Machine-learning estimates, not calculations

crystal, space group, system, theory, remark, result
monoclinic hafnium oxide, -, nearest-neighbor C_i–Cu_i pair, ML-estimated HSE06, shallow levels aren't counted, (3-/2-) CTL above the VBM 5.2 eV
4H-silicon carbide, -, carbon-site phosphorus adjacent to carbon-site vanadium, surrogate HSE06, -, E_b for neutral pair from neutral constituents (positive means attraction) 0.94 eV
theta-alumina, C2/m, nearest-neighbor Mg_Al–S_O pair, ML-HSE06, -, E_b for (Mg_Al-S_O)^+ formed from Mg_Al^- + S_O^2+ (positive means attraction) 1.52 eV